Surrogate-model predictions for real and hypothetical materials (not first-principles results):

ML-r²SCAN+rVV10 gives amorphous Ta62Al34Ga4 oxide (remark: a learned potential made the glass) a Young's modulus of 100 GPa.
ML-r²SCAN+rVV10 predicts that amorphous S-Sr-P (22 at.% Sr and 7 at.% P, balance S) (remark: a learned potential made the glass) has a Young's modulus of 23 GPa.